Source of all values: a machine-learned model estimating the named method's output, not calculations or measurements. Some random noise has been added.

In estimated HSE06, the pair binding energy (neutral pair from neutral constituents, positive = bound) associated with a pair made of a lanthanum dopant on a germanium site and an interstitial chromium atom in zinc-blende Si<sub>0.5</sub>Ge<sub>0.5</sub> (F-43m, ordered alloy) is 1.8 eV.
Result for H_O–Sc_In in monoclinic ZnGaInO4 (P2/m, #10, an ordered alloy), estimated HSE06 level, binding energy E_b for neutral defects (energy cost of separating the pair): about -0.1 eV.
The work of adhesion (energy per area to part the interface into relaxed surfaces, leaving the impurity where the energy is lower) for the Cr(110)-on-rock salt-structured NbN(001) interface carrying N at a dose of 6.9e14 cm^-2 (remark: this method has passed no lab check, and failed one on pairs that react), according to estimated r2SCAN+rVV10, is 2.4 J/m^2.
Estimated HSE06 neutral-interstitial binding energy for Mo at an interstitial site trapped by a complex of one vacancy and two P on adjoining lattice sites in Si: 2.8 eV.
For reference, the estimated HSE06 binding energy E_b (neutral defects, > 0 is attractive) for a defect pair of a F interstitial and Y at the Si position in zincblende Si0.5Ge0.5 (modeled as an ordered alloy) is 1.8 eV.
For BaO-ended cubic perovskite-structured BaTiO3(001) covered first with S at an areal density of 5.4 nm^-2 and then with Bi(0001) (remark: not checked against measurements), estimated r²SCAN gives the work of separation after relaxation as 0.09 J/m^2.
